Surrogate-model predictions for materials that may not exist.

| compound | symmetry | case | theory | remark | result |
|---|---|---|---|---|---|
| cubic PdTa (110) surface | Pm$\bar{3}$m, no. 221 | - | ML-DFT (r2SCAN) | - | work function φ 4.55 eV |
| Tb9Sb5O5 | P4/n | O migration by the vacancy mechanism, path: the easiest | ML-r2SCAN on a learned potential's paths | - | migration energy barrier 2.04 eV |
| CsFeF3 | C2/c | - | ML-r2SCAN+U and HSE06 | - | ε$_{inf}$ 2.40 |
| TaTi6VGa15Ge5 | P4mm | - | ML-DFT (r2SCAN) | - | ρ(300 K) 28.5 μΩ·cm |
| Gd3BiO6 | R-3 | - | ML-hybrid DFT (HSE06) | - | ε$_{inf}$ 4.33 |
| hexagonal CsGa$_{3}$At$_{6}$S$_{8}$Cl$_{15}$ | P6$_{3}$, no. 173 | - | ML-DFT (r2SCAN) | - | electronic contribution to the dielectric constant from r2SCAN 4.08 |
| orthorhombic CaZrS$_{3}$ | Pnma, no. 62 | La-for-Ca substitution | ML-hybrid DFT (HSE06) | further charges may be stable | E(0/+1) - E$_{VBM}$ 2.06 eV |
| tetragonal Ag$_{2}$CdI$_{4}$ | I$\bar{4}$2m, no. 121 | - | ML-r2SCAN+rVV10 | - | effective mass of electrons 0.258 m0 |
| amorphous Ta0.8Ba0.2O2.2 on Si | - | - | ML-r2SCAN with hybrid band edges | a learned potential made the glass; this method failed a lab check | electron barrier from the semiconductor into the insulator 0.87 eV |
| 4H-SiC(0001) with a TiGe$_{2}$ overlayer | - | - | ML-r2SCAN with HSE06 band edges | this method failed a lab check | n-SBH 1.15 eV |
| amorphous In7Te93 | - | - | ML-r2SCAN+rVV10 | a learned potential made the glass | formation energy per atom 0.05 eV per atom |
| orthorhombic C$_{2}$SO$_{7}$ | Pmn2$_{1}$, no. 31 | - | ML-r2SCAN and r2SCAN+rVV10 | - | ε$_{inf}$ 2.33 |
| tetragonal DyCo2Ge2 | I4/mmm | - | ML-DFT (r2SCAN) | - | unscreened plasma frequency 3.51 eV |
| cubic Re$_{3}$Sn | Pm$\bar{3}$n, no. 223 | - | ML-DFT (r2SCAN) | - | ρ(300 K) 85 μΩ·cm |
| amorphous SiO$_{2}$/HfO$_{2}$ interface with 3.6×10¹⁴ tungsten atoms per cm² added as an oxide layer | - | - | ML-DFT (r2SCAN) | a learned potential made the glass; this method failed a lab check; the HfO2 is largely crystalline | threshold voltage shift -0.222 V |
| glassy Sr$_{0.58}$Si$_{0.33}$Ta$_{0.09}$O$_{1.102}$N$_{0.242}$ | - | - | ML-DFT (r2SCAN) | a learned potential made the glass | formation energy per atom -2.82 eV per atom |
| orthorhombic Ba$_{4}$Sc$_{2}$InBi$_{2}$S$_{11}$ | Cmc2$_{1}$, no. 36 | - | ML-DFT (r2SCAN) | - | shear modulus G 23.4 GPa |
| Ba3As2Se6 | R-3c | (11-20) surface | ML-DFT (r2SCAN) | - | ionization energy 4.34 eV |
| orthorhombic SnGe$_{2}$Sb$_{3}$Rh$_{3}$ | Immm, no. 71 | - | ML-DFT (r2SCAN) | - | ΔH$_{f}$ -0.34 eV per atom |
| Ca6Al3InP8 | P-1 | - | ML-r2SCAN+rVV10 | - | predicted E$_{g}$ 1.55 eV |
| Tl2TeS3 | P21/c | (011) surface | ML-r2SCAN+rVV10 | - | surface formation energy 0.28 J/m² |
| C15H12N2O | Pmmn | - | ML-DFT (r2SCAN) | - | predicted E$_{g}$ 2.58 eV |
| GaN channel with an a-Zr$_{0.6}$Sc$_{0.4}$O$_{1.8}$ dielectric | - | - | ML-r2SCAN with hybrid band edges | a learned potential made the glass; this method failed a lab check | electron barrier from the semiconductor into the insulator 1.47 eV |
| Cs2TcF6 | P-3m1 | - | ML-r2SCAN and HSE06 | - | total (electronic + ionic) dielectric constant 6.12 |